Estimates, from a fitted model

Columns: ML-estimated band gap [electronvolts]; ML-estimated bulk modulus [gigapascals]; ML-estimated melting point T_m [K]
La3CuGeO7 = 3.0 116 1928
Sn0.79Al0.21O2 = 4.2 217 1925
Rb5SnP3 = 1.1 19.6 931
KLa0.98Ce0.02S2 = 3.6 40.1 1774
Cu(GaO2)2 = 2.7 181 1599
KInTe3O8 = 4.0 33.3 1087
Ba1.812H2.618Br0.94Cl0.06 = 3.1 28.7 1092
Ba2La0.6Sm0.4Ag5S6 (C2/m, #12) = 1.9 53 1382
RbOsC3O3F3 = 3.3 13.4 616
BaNd2Ti2.7Zr0.3O10 = 3.4 132 1915
Ag2O3Ru = 0.8 121 1201
Zn0.3Ga0.67P0.7S0.33 = 2.4 80 1580
LaTaO2N0.2S0.8 = 1.3 138 2222
PH4NBr6 = 3.3 10.5 340
CdSe0.9S0.1 = 1.7 54 1464
K2SrSnS4 = 3.2 24.1 1268
Ti0.65W0.35S2 = 0.51 51 1487
Sr2LuNbO6 = 3.9 147 2710
H2Hg2O9S2 = 4.3 48.0 677
AgN4O4 = 3.2 17.5 406
Si2Ru = 0.8 199 1839
KSr2Sc3Ag2S8 = 2.1 63 1503
ordered Ca0.5Ba0.5I2 = 5.3 18.8 901
Tb2Ga3Br3O6 = 4.5 66 1488